Calculated results with some random noise added

cubic ordered Si0.5Ge0.5 in #216, interstitial magnesium diffusion, ordered zinc-blende, charge state +2 / approximate HSE / 3D migration barrier 1.13 eV
rhombohedral Al2O3 in #167, interstitial sulfur diffusion, corundum, charge state +2 / approximate r²SCAN / 3D migration barrier 3.01 eV
hexagonal SiC in #186, diffusion of the P_Si-Vac_Si complex, 4H, charge state -2, unpaired electrons: 1 / approximate r²SCAN / Em in the (0 0 1) plane 3.81 eV
monoclinic ZrO2 in #14, interstitial gallium diffusion, monoclinic, charge state +3 / approximate r²SCAN / Em in the (1 0 0) plane 1.85 eV
cubic Y2O3 in #206, interstitial helium diffusion, bixbyite, charge state 0 / approximate HSE / 3D migration barrier 0.61 eV
ZnTe, interstitial magnesium diffusion, charge state +2 / approximate r²SCAN / 3D migration barrier 0.58 eV
GaP, interstitial germanium diffusion, charge state +2 / approximate r²SCAN / 3D migration barrier 1.31 eV
orthorhombic YF3 in #62, interstitial oxygen diffusion, orthorhombic, charge state -2 / approximate r²SCAN / Em in the (1 0 0) plane 0.59 eV